Surrogate-model predictions

Formula, Symmetry, System, Theory, Result
silicon, -, single N interstitial next to an extra Be atom between lattice sites, ML-estimated HSE06, binding energy for E_F pinned at the conduction band's bottom 1.68 eV
α-GaN, -, Cl interstitial next to a N_i interstitial, ML-HSE06, complex binding energy with E_F at the valence band's top 0.01 eV
β-Si3N4, -, As_N-C_N pair, ML-predicted HSE06, binding energy for all-neutral constituents 0.55 eV
fluorite CeO2, -, Na on Ce's site next to P on O's site, ML-estimated HSE06, stabilization energy of the pair in Na_Ce(-3) + P_O(+5) → Na_Ce–P_O(+2) 3.81 eV
HfSiO4, I41/amd, nearest-neighbour configuration of the Sc_Si substitutional defect and a single Al atom replacing Si, surrogate HSE06, "complex binding energy, Al_Si(0) + Sc_Si(+1) → Al_Si–Sc_Si(+1) 0.55 eV"
monoclinic ZrO2, -, nearest-neighbor pair of zinc in place of one zirconium atom and substitutional chlorine on the oxygen sublattice, surrogate HSE06, E_B (neutral) 5.33 eV
α-Al2O3, -, Sc substituting for Al paired with a Fe atom at an interstitial site, ML-estimated HSE06, binding energy (positive if they attract) (between neutral defects) 0.55 eV
polar orthorhombic HfO2, Pca21, Re on Hf's site next to a vacancy of O, estimated HSE06, Fermi-level-dependent binding energy at the host's own trapped hole's level -2.27 eV
cubic BAs, F-43m, single As atom replacing B as a nearest neighbour of Mg at a site normally held by B, ML-predicted HSE06, charge-conserving binding energy for As_B(0) + Mg_B(-1) → As_B–Mg_B(-1) 0.09 eV
"crystalline InGaZnO4, with Ga and Zn ordered in rows", -, Nb substituting for In adjacent to a single Ta atom replacing Ga, estimated HSE06, charge-neutral pair binding energy -0.83 eV
B1 MgO, -, Be_Mg-Sc_Mg complex, estimated HSE06, charge-conserving binding energy for Be_Mg(0) + Sc_Mg(+1) → Be_Mg–Sc_Mg(+1) 0.21 eV
bixbyite Y2O3, -, substitutional Ga on the Y site and an interstitial Co atom on neighbouring sites, surrogate HSE06, binding energy of the complex formed via Ga_Y(0) + Co_i(+3) → Ga_Y–Co_i(+3) 1.04 eV
CuAu-I ordered InGaAs2, -, "vacancy on the Ga sublattice paired with Ta on the Ga sublattice at nearest-neighbour distance, an ordered alloy", ML-HSE06, fixed-charge binding energy (q = 0) 1.29 eV
rhombohedral LaAlO3, R-3c, first-neighbour pair formed by substitutional Ge on the La site and Ga on the La sublattice, surrogate HSE06, binding energy (attraction positive) for Ga_La(-2) + Ge_La(-3) → Ga_La–Ge_La(-5) -0.07 eV
HfZrO4, Pc, "complex of sodium replacing a hafnium atom and phosphorus at a hafnium site, an ordered alloy", surrogate HSE06, Fermi-level-dependent binding energy at mid-gap 1.15 eV
α-quartz SiO2, -, Be on Si's site next to Sr on Si's site, ML-predicted HSE06, "energy lowering upon pairing, Be_Si(0) + Sr_Si(+1) → Be_Si–Sr_Si(+1) 3.5 eV"
rutile GeO2, -, Cd substituting for Ge paired with the Te_O substitutional defect at nearest-neighbour distance, surrogate HSE06, binding energy (positive if they attract) (Cd_Ge(0) + Te_O(+2) → Cd_Ge–Te_O(+2)) 3.36 eV
4H-SiC, P63mc, Ni at an interstitial site in the first coordination shell of the F-on-C substitution, ML-predicted HSE06, binding energy (positive if they attract) (Fermi level at the valence band's top) -0.48 eV
bulk 2H-WSe2, -, Li-on-W substitution as a nearest neighbour of K occupying one W site, surrogate HSE06, binding energy of the pair in charge state +1 2.72 eV
zinc-blende GaAs, F-43m, Al_Ga-Zn_Ga complex, surrogate HSE06, binding energy for Al_Ga(0) + Zn_Ga(-1) → Al_Ga–Zn_Ga(-1) 0 eV
wurtzite AlN, P63mc, As on N's site next to a vacancy of N, ML-estimated HSE06, neutral-state association energy 0.94 eV
diamond, -, Cl_i interstitial beside substitutional O on the C sublattice, ML-estimated HSE06, binding energy (positive if they attract) (Fermi level at the conduction band's bottom) 4.41 eV
hexagonal BN, -, Mo on B's site next to O on N's site, surrogate HSE06, association energy for Mo_B(+2) + O_N(+1) → Mo_B–O_N(+3) -1.52 eV
wurtzite ZnO, P63mc, C_i interstitial next to a Ni_i interstitial, ML-estimated HSE06, complex binding energy for total charge +1 0.63 eV
beta-Ga2O3, C2/m, first-neighbour pair formed by the Ga interstitial and a single Sn atom replacing Ga, ML-HSE06, neutral-state association energy -0.23 eV
A-type La2O3, -, one La atom in an interstitial position and C at a site normally held by La side by side, ML-predicted HSE06, defect-pair binding energy for C_La(+1) + La_i(+3) → C_La–La_i(+4) 1.04 eV
cubic Sc2O3, -, substitutional W on the Sc site immediately neighbouring La at a site normally held by Sc, ML-HSE06, charge-neutral pair binding energy 0.29 eV
Si2N2O, Cmc21, C on N's site next to Y on Si's site, ML-predicted HSE06, binding energy for C_N(0) + Y_Si(-1) → C_N–Y_Si(-1) -0.15 eV
bixbyite In2O3, -, Fe_In-Co_i complex, surrogate HSE06, binding energy (attraction positive) for Fe_In(0) + Co_i(+3) → Fe_In–Co_i(+3) 0.41 eV
rutile SnO2, -, La on the Sn sublattice with Ta at a site normally held by Sn as its nearest neighbour, surrogate HSE06, defect-pair binding energy for La_Sn(0) + Ta_Sn(+1) → La_Sn–Ta_Sn(+1) 0.46 eV
2H-MoS2, P63/mmc, complex of a selenium atom occupying a sulfur site and a Be_i interstitial, ML-predicted HSE06, binding energy (positive if they attract) (Se_S(0) + Be_i(0) → Se_S–Be_i(0)) 0.04 eV